Surrogate-model predictions

Crystal; Functional; Remark; W_sep [J/m2]
zirconium diboride (0001) grown on Cu3Au(110); estimated r2SCAN+rVV10; -; 3.7
LiTl(100) grown on Ta3Al2C(100); estimated r2SCAN+rVV10; -; 2.1
Pnnm CrB4(001) on Cmcm Ta3N5(001); estimated r2SCAN+rVV10; this method failed a lab check: work of separation; 2.3
Nb2Se(001) grown on Y3GaO6(110); estimated r2SCAN+rVV10; this method failed a lab check: work of separation; 1.1
TaMoN(001) grown on LaMg2(110); estimated r2SCAN+rVV10; -; 1.8
chromium monoboride (010) grown on diplatinum silicide (101); estimated r2SCAN+rVV10; -; 3.7
cobalt monosilicide (100) grown on boron phosphate (100); estimated r2SCAN+rVV10; this method failed a lab check: work of separation; 0.5
magnesium dititanate (110) grown on calcium tungstate (001); estimated r2SCAN+rVV10; -; 1
YAg(110) grown on HfRu(110); estimated r2SCAN+rVV10; -; 3
niobium phosphide (103) grown on hexagonal boron nitride (0001); estimated r2SCAN+rVV10; this method failed a lab check: work of separation; 0.3
phosphorus(010) grown on zinc selenide (110); estimated r2SCAN+rVV10; -; 0.2
Nb3B4(001) grown on AuSn4(010); estimated r2SCAN+rVV10; -; 2.6
I4/mcm Fe2B(211) on P21/c TaON(11-1); estimated r2SCAN+rVV10; this method failed a lab check: work of separation; 2
yttrium monosilicide (010) grown on silicon(100); estimated r2SCAN+rVV10; this method failed a lab check: work of separation; 1.9
Im-3m Li(100) on I4/mcm Fe2B(001); estimated r2SCAN+rVV10; -; 2.9
dititanium carbide (100) grown on strontium sulfide (100); estimated r2SCAN+rVV10; this method failed a lab check: work of separation; 1
1T'-MoTe2(001) grown on 4H silicon carbide (0001)A; estimated r2SCAN+rVV10; this method failed a lab check: work of separation; 0.9
YAg(111) grown on molybdenum disilicide (110); estimated r2SCAN+rVV10; -; 2.5
trichromium silicide (111) grown on cobalt disilicide (111); estimated r2SCAN+rVV10; -; 5.1
platinum manganese (001) grown on palladium(111); estimated r2SCAN+rVV10; -; 4.5
Ba3In2O6(001) grown on barium stannate (110); estimated r2SCAN+rVV10; -; 0.9
Mo3Ga(111) grown on lutetium(0001); estimated r2SCAN+rVV10; -; 4
PtCoO2(01-12) grown on aluminum nitride (0001)B; estimated r2SCAN+rVV10; this method failed a lab check: work of separation; 2.2
Fm-3m AcH2(110) on I-42m Cu2CdGeTe4(001); estimated r2SCAN+rVV10; this method failed a lab check: work of separation; 1.6